Machine-learning estimates (not first-principles results):

[ML-r²SCAN] Sr2Au3In6 [P-62m]: C13 = 42 GPa
[ML-r²SCAN] Cr2Ge3S3 [P21/c]: C13 = 34 GPa
[ML-r²SCAN] NbFe9Sn2 [P4/mmm]: C13 = 123 GPa
[ML-r²SCAN] PdPTe3 [P2/c]: C13 = 20 GPa
[ML-r²SCAN] CrY5 [P-62m]: C13 = 23 GPa
[ML-r2SCAN+U] BaUMn2O5 [P4/mmm]: C13 = 66 GPa
[ML-r²SCAN] Y8GeAs4Se3 [R-3m]: C13 = 51 GPa
[ML-r²SCAN] Y4Ba6BeS10 [P-1]: C13 = 38 GPa
[ML-r²SCAN] Sc4Mg3Cu [P-42m]: C13 = 47 GPa
[ML-r2SCAN+U+rVV10] Be6H20CoN2O12 [P-1]: C13 = 30 GPa
[ML-r²SCAN] Sc3MgIr2 [P4/mmm]: C13 = 71 GPa
[ML-r²SCAN] Mg3PdPt2 [P4/mmm]: C13 = 102 GPa